Estimated by a model fitted to DFT

VB(010)/MoB2(10-14) stack / ML-estimated r2SCAN+rVV10 / separation work 4.81 J m⁻²
Ru(10-10)/Ac2O3(0001) stack / ML-estimated r2SCAN+rVV10 (remark: this method failed a lab check: work of separation) / separation work 1.98 J m⁻²
P63/mmc Zr3Al3C5(0001) on I4/mmm NbPd3(112) / ML-estimated r2SCAN+rVV10 / separation work 3.71 J m⁻²
Zr5Al3C(10-10)/TaIr3(100) stack / ML-estimated r2SCAN+rVV10 / separation work 5.64 J m⁻²
Sc(0001) on top of CoSi(001) / ML-estimated r2SCAN+rVV10 (remark: this method has passed no lab check, and failed one on pairs that react) / ideal work of separation (W_sep) 3.93 J m⁻²
Hf2S(0001)/Mg3Sb2(0001) stack / ML-estimated r2SCAN+rVV10 (remark: this method failed a lab check: work of separation) / separation work 2.2 J m⁻²
Sb(01-15)/MgV2O6(001) stack / ML-estimated r2SCAN+rVV10 (remark: this method failed a lab check: work of separation) / separation work 0.27 J m⁻²
C2/m TaAs2(20-1) on I4/mmm Gd2BiO2(001) / ML-estimated r2SCAN+rVV10 / separation work 2.66 J m⁻²